# Machine-learning estimates (not first-principles results)

[ML-DFT (r2SCAN)] Zr2Tl (space group P-3m1, No. 164), (10-13)-oriented surface: surface energy = 1.4 J/m2
[ML-r2SCAN with HSE06's shift] amorphous 81.8SiO2·10.5P2O5·7.7WO3 (remark: a learned potential made the glass; this method failed a lab check): predicted Tauc gap = 5.1 eV
[an ML model of the study of adsorption in HSE06 (starting from r2SCAN's structures)] Tc4N (space group C2/m, No. 12), (201)-oriented surface: H adsorption energy (HSE06) = -0.9 eV
[ML-hybrid DFT (HSE06)] LaY(BO3)2 (space group P1, No. 1): predicted band gap = 6.7 eV
[ML-DFT (r2SCAN)] Tl2Se3 (space group P61), (10-10) surface: ionisation energy = 4.9 eV
[ML-r2SCAN, quasi-harmonic to first order] FeNb2C2 (space group R-3m, No. 166): direction-averaged linear expansion coefficient α_L(300 K) computed with the r2SCAN functional = 6 ppm/°C
[ML-HSE06+D3] HgW2Se2S2 (space group P63/mmc): high-frequency dielectric constant ε_∞ = 12
[ML-r2SCAN+rVV10] BeHg3S4 (space group I-42m, No. 121), (001)-oriented surface, from the bulk band edges: ionisation energy = 5.6 eV
[ML-r2SCAN+rVV10] Ra2Fe4Se3O3 (space group Pmc21): CBM effective mass = 9 m_0
[ML-DFT (r2SCAN)] Sc3CuSiO7 (space group P6_3, No. 173) (remark: without LO-TO splitting): maximum zone-center phonon frequency (no LO-TO splitting) = 926 cm-1
[ML-DFT (r2SCAN)] Na5Hf2F13 (space group C2/m, No. 12): clamped-ion permittivity ε_∞ computed with the r2SCAN functional = 2.0
[ML-r2SCAN on a learned potential's paths] CdSi2O5 (space group C2/c), Cd migration by the vacancy mechanism, charge: 2, path: the easiest: migration barrier = 1.8 eV
[ML-DFT (LDA)] BaNiSn3 (space group I4mm), neutral Sn vacancy, Sn-rich: formation enthalpy = 1.4 eV
[ML-DFT (r2SCAN)] YAlO2S (space group R3m, No. 160): high-frequency dielectric constant ε_∞ = 4.5
[ML-DFT (PBEsol)] Hf15IrGe16 (space group Cm): bulk elastic modulus = 138 GPa
[ML-HSE06 with spin–orbit coupling] In0.25Ga0.75As0.6875Sb0.3125/AlxGa1−xSb (x = 0.6875) heterostructure on InP(001) (remark: this method failed a lab check): conduction-band edge of the second layer above that of the first layer = 0.6 eV
[ML-DFT (r2SCAN)] K3Na2ScO4 (space group P2_1/c, No. 14): CBM effective mass = 0.5 m_0
[ML-r2SCAN+rVV10] TaIn2Ag5S8 (space group C2, No. 5), temperature: 300: mean κ_lat at 300 K with no phonon–isotope scattering (r2SCAN phonon BTE) = 0.4 W/(m·K)
[ML-DFT (r2SCAN)] HfSn3O8 (space group P2, No. 3): average linear thermal expansion coefficient at 300 K = 3 ppm/°C
[ML-r2SCAN+rVV10] P63/m Si3N4(11-20) on Pm-3m SrTiO3(100), fit 2 (remark: this method failed a lab check): W_sep = 2.3 J/m2
[ML-DFT (r2SCAN)] RhCu9As8 (space group P2/c, No. 13): predicted band gap = 0.0 eV
[ML-DFT (r2SCAN)] Ti2ReO6 (space group P2_1/c, No. 14): effective hole mass = 2.7 m_0
[ML-DFT (r2SCAN)] amorphous Zr36Mo5Ga5B54 (remark: a learned potential made the glass): density ρ = 6.2 g/cm3
[ML-DFT (r2SCAN)] Zr2GaN (space group P6_3/mmc, No. 194): resistivity ρ at 300 K = 30 uOhm cm
[ML-hybrid DFT (HSE06)] Sr3Mg2Cu2As4 (space group P-3m1, No. 164), O-on-As substitution (remark: further charges may be stable): (0/−1) CTL above the VBM = 0.7 eV
[ML-HSE06 with spin–orbit coupling] Si1−xSnx (x = 0.125)/Ge1−xSnx (x = 0.0625) heterostructure on Ge(110) (remark: this method failed a lab check): conduction-band edge of the second layer above that of the first layer = 0.2 eV
[ML-r2SCAN+rVV10 with HSE06 band edges] Co(0001)–SrF2(111) interface: n-SBH = 3.5 eV
[ML-r2SCAN+rVV10] Zr2N2S(0001) (P6_3/mmc) on top of Ti3AlC(100) (Pm-3m) (remark: this method failed a lab check): W_sep = 2.8 J/m2
[ML-DFT (r2SCAN)] amorphous Si63Sr18La19 oxide (remark: a learned potential made the glass): energy of formation = -3.2 eV per atom
[ML-DFT (r2SCAN)] Mg3Al16ZnPd6Ru8 (space group R-3m): predicted band gap = 0.0 eV
[ML-DFT (r2SCAN)] Ca (space group Im-3m), dilute Mo solute: solution energy referenced to the solute's elemental chemical potential = 1.8 eV
[ML-r2SCAN+rVV10] Cs8Na4Hf3O12 (space group P2_1/c, No. 14): effective hole mass = 13 m_0